Estimates only: a machine-learned model predicted what each named method would give, and no value below is a calculation or measurement. Some random noise has been added.

For the nearest-neighbour configuration of Ru at a site normally held by Ga and In substituting for Ga in wurtzite GaN, the estimated HSE06 neutral-state binding energy is 0.59 eV.
Question: For the 1NN complex of one Y atom in place of a host W atom with the O interstitial in bulk 2H-WS2, what is the association energy (energy released on pairing, with all species neutral) in estimated HSE06? Answer: 0.7 eV.
For reference, the estimated HSE06 defect-pair binding energy for a pair of adjacent defects in rutile TiO2 comprising the Sb-on-O substitution and the C interstitial (remark: all defects neutral) is -1.3 eV.
When the nearest-neighbour configuration of one Pd atom in an interstitial position and Ga substituting for Zn in ZnTe (remark: all defects neutral) is treated with estimated HSE06, the defect-defect binding energy is 0.5 eV.
The predicted pairing energy (isolated neutral defects minus neutral pair, positive if bound) for a single Cl atom replacing Sb adjacent to C at a site normally held by Sb in zinc-blende GaSb, using estimated HSE06, is 1.1 eV.
Question: For a complex of the Mo_i defect and substitutional Mn on the In site at nearest-neighbour separation in In2O3 (Ia-3), what is the complex binding energy (sum of the two neutral formation energies minus that of the neutral pair) in estimated HSE06? Answer: 2.6 eV.
With estimated HSE06, the binding energy (cost of moving the two defects far apart, all species neutral) for one Sr atom in place of a host Sn atom directly beside the H-on-O substitution in SnO is 0.8 eV.
The predicted pair binding strength (energy by which the neutral pair lies below its separate neutral constituents) for substitutional Nb on the Ti site adjacent to an extra Pd atom between lattice sites in tetragonal SrTiO3, using estimated HSE06, is 1.0 eV.
We report the estimated HSE06 pair binding energy (neutral charge states, negative if unbound) for interstitial Na and a single Ba atom replacing Al side by side in α-Al2O3 as 6.8 eV.
The estimated HSE06 result for the binding energy (drop in energy from two distant neutral defects to one neutral pair) of an interstitial Zn atom with an interstitial Sc atom as its nearest neighbour in zinc-blende BAs is 0.86 eV.
For the nearest-neighbour configuration of a vacancy on the O sublattice and the Fe interstitial in quartz-type GeO2, we find the estimated HSE06 pair dissociation energy (energy needed to split the neutral pair into isolated neutral defects) to be 1.97 eV.
If you need the binding energy (energy released when two neutral defects form a neutral pair) for Ti occupying one Y site directly beside a single O interstitial in bixbyite Y2O3, estimated HSE06 gives 4.4 eV.
